{"formula": "TiN(110)–monolayer PtSe2 interface", "xc": "ML-r2SCAN+rVV10 with HSE06 band edges", "remark": "this method failed a lab check", "electron barrier [eV]": 0.80}
{"formula": "Au3Cr on amorphous ZrO2", "xc": "ML-DFT (r2SCAN)", "remark": "a learned potential made the glass", "unrelaxed work of separation [J/m²]": 1.29}
{"formula": "Sc3WRe5", "sg": "R-3m", "xc": "ML-DFT (PBEsol)", "shear modulus [GPa]": 77}
{"formula": "K3BAs2", "sg": "#15", "case": "C atom occupying an As lattice site (CAs)", "xc": "ML-hybrid DFT (HSE06)", "remark": "further charges may be stable", "transition level above valence band (0/-1) [eV]": 1.16}
{"formula": "Ca2MgO3", "sg": "#164", "case": "Si atom occupying a Mg lattice site (SiMg)", "xc": "ML-hybrid DFT (HSE06)", "remark": "further charges may be stable", "transition level above valence band (0/-1) [eV]": 5.33}
{"formula": "BaTaSbO6", "sg": "#163", "case": "calculated at 300 K", "xc": "ML-DFT (r2SCAN)", "isotopically pure lattice thermal conductivity [W/(m K)]": 4.2}
{"formula": "CaMg3Nb5", "sg": "P4mm", "case": "(001) surface", "xc": "ML-DFT (r2SCAN)", "surface energy [J/m²]": 0.58}
{"formula": "a-BeO0.61N0.26/4H-SiC", "xc": "ML-r2SCAN with hybrid band edges", "remark": "a learned potential made the glass; this method failed a lab check", "electron barrier [eV]": 1.76}
{"formula": "NaBiCr4O14", "sg": "#79", "case": "Na and Bi on each other's sites, charge: 0", "xc": "ML-DFT (r2SCAN)", "energy to exchange two nearby atoms [eV]": 0.41}
{"formula": "K(110)/scheelite-type CaWO4(001) interface", "xc": "ML-r2SCAN+rVV10", "remark": "this method failed a lab check", "work of separation [J/m²]": 0.40}
{"formula": "amorphous Fe57La43 oxynitride with 18% N", "xc": "ML-r2SCAN+rVV10", "remark": "a learned potential made the glass", "formation energy [eV/atom]": -2.49}
{"formula": "Sn4Pd3PtO4", "sg": "#2", "xc": "ML-GW (G0W0 from r2SCAN)", "estimated band gap [eV]": 0.29}
{"formula": "Fd-3m NdPt2(111) on R-3 In6WO12(0001)", "xc": "ML-r2SCAN+rVV10 with HSE06 band edges", "remark": "this method failed a lab check; 4f levels left out", "electron barrier [eV]": -0.03}
{"formula": "glassy SiS (atomic ratio Si:S = 16:84)", "xc": "ML-r2SCAN+D3", "remark": "a learned potential made the glass", "formation energy [eV/atom]": -0.26}
{"formula": "In", "sg": "I4/mmm", "case": "dilute Y solute", "xc": "ML-DFT (r2SCAN)", "heat of solution from its element [eV]": -1.50}
{"formula": "a-Ta0.9Nd0.1O2.06N0.23/4H-SiC", "xc": "ML-r2SCAN with hybrid band edges", "remark": "a learned potential made the glass; this method failed a lab check; 4f levels left out", "electron barrier [eV]": 0.13}
{"formula": "Nb20Co4Si3Rh5", "sg": "#6", "xc": "ML-DFT (r2SCAN)", "bulk modulus [GPa]": 208}
{"formula": "InAlTe3", "sg": "#9", "case": "Sn atom occupying a Te lattice site (SnTe), at the chemical potential limit most favorable to the defect", "xc": "ML-r2SCAN+rVV10 with HSE06 band edges", "remark": "further charges may be stable", "formation energy with Fermi level in mid gap [eV]": 1.49}
{"formula": "glassy AsPSe (atomic ratio As:P:Se = 54:13:33)", "xc": "ML-r2SCAN+rVV10", "remark": "a learned potential made the glass", "Young's modulus [GPa]": 20.6}
{"formula": "V(110)–monolayer GaSe interface", "xc": "ML-r2SCAN+rVV10 with HSE06 band edges", "remark": "this method failed a lab check", "electron barrier [eV]": 1.46}
{"formula": "SiS2F12", "sg": "#148", "xc": "ML-hybrid DFT (HSE06)", "estimated band gap [eV]": 7.17}
{"formula": "Ca4Sb2S", "sg": "I-42d", "xc": "an ML model of an optimally tuned hybrid with spin-orbit coupling", "estimated band gap [eV]": 1.85}
{"formula": "Rb3LiNp2Se6", "sg": "C2/m", "xc": "ML-r2SCAN+rVV10", "formation energy [eV per atom]": -1.61}
{"formula": "glassy Sn–Zn–Mg–O (20.3 at.% Sn, 14.7 at.% Zn, 4.8 at.% Mg and 60.2 at.% O)", "xc": "ML-DFT (r2SCAN)", "remark": "a learned potential made the glass", "static dielectric constant": 14.2}